Estimated by a model fitted to DFT

film of rhombohedral HgIn(10-14) on cubic HoAs(100) | ML-estimated r2SCAN+rVV10 | work of separation 1.09 J/m²
film of hexagonal Ti<sub>3</sub>AlC<sub>2</sub>(0001) on hexagonal Pm(0001) | ML-estimated r2SCAN+rVV10 | work of separation 2.92 J/m²
film of hexagonal Nb<sub>3</sub>S<sub>4</sub>(10-10) on cubic KBr(100) | ML-estimated r2SCAN+rVV10 (remark: this method failed a lab check: work of separation) | work of separation 0.8 J/m²
Rh(001) bonded to WSi<sub>2</sub>(001) | ML-estimated r2SCAN+rVV10 (remark: this method has passed no lab check, and failed one on pairs that react) | work of separation 5.58 J/m²
film of cubic SrMg(110) on cubic Pd(100) | ML-estimated r2SCAN+rVV10 | work of separation 3.22 J/m²
film of tetragonal CoPt(100) on cubic V<sub>3</sub>Sn(110) | ML-estimated r2SCAN+rVV10 | work of separation 5.69 J/m²
film of cubic TbMg(100) on tetragonal MnPt(110) | ML-estimated r2SCAN+rVV10 | work of separation 3.4 J/m²
film of tetragonal ZrS(001) on orthorhombic HfSi(110) | ML-estimated r2SCAN+rVV10 | work of separation 1.3 J/m²
film of cubic KCl(110) on tetragonal OsAl<sub>2</sub>(001) | ML-estimated r2SCAN+rVV10 | work of separation 0.46 J/m²
film of cubic Pd<sub>13</sub>Te<sub>3</sub>(100) on tetragonal MgSb<sub>2</sub>O<sub>6</sub>(100) | ML-estimated r2SCAN+rVV10 (remark: this method failed a lab check: work of separation) | work of separation 1.42 J/m²
film of tetragonal NbIr(100) on orthorhombic TiSi(110) | ML-estimated r2SCAN+rVV10 | work of separation 4.54 J/m²
Ta(110) bonded to RuSi(110) | ML-estimated r2SCAN+rVV10 (remark: this method has passed no lab check, and failed one on pairs that react) | work of separation 4.56 J/m²